None of the values below was calculated or measured; each is a machine-learned estimate of what the named method would yield. Some random noise has been added.

With exchange and correlation described by surrogate HSE06, the association energy (neutral defects, > 0 is attractive) for the Fe-Ta pair (Fe_i–Ta_i) in 4H-silicon carbide is 2.64 eV.
In the surrogate HSE06 description of Mn on B's site next to O on N's site in BN (F-43m), the binding energy (positive if they attract) (between neutral defects) is 0.64 eV.
Surrogate HSE06 puts the E$_{bind}$ (> 0 is attractive) for neutral defects for a missing Ti atom neighboring a F atom occupying an O lattice site (VTi–FO) in rutile (TiO$_2$) at 3.3 eV.
Our surrogate HSE06 estimate of the binding energy (neutral pair from neutral constituents, positive = bound) for the (S_F–Cu_i) defect complex in cubic calcium fluoride is about 5.7 eV.
The predicted E_b (neutral defects, > 0 is attractive) for Se on O's site next to interstitial Al in cubic Y2O3 (Ia-3), using surrogate HSE06, is 0.3 eV.
Turning to interstitial Hf next to an O atom occupying a Se lattice site in zinc-blende ZnSe, the surrogate HSE06 Eb (energy cost of separating the pair) for neutral defects amounts to about 1.8 eV.
In the case of a pair made of interstitial Mn and a substitutional B impurity at the Ga site in InGaZnO₄ (P2/m, ordered arrangement of the alloy atoms), the binding energy E_b (energy released on pairing) for neutral defects from surrogate HSE06 is 1.7 eV.
